Estimates from a network trained on simulations for possibly hypothetical materials:

- non-crystalline Fe₄₈Mo₉Si₁₆B₂₇: ML-r2SCAN meta-GGA (remark: a learned potential made the glass) dens. 6.82 g/cm³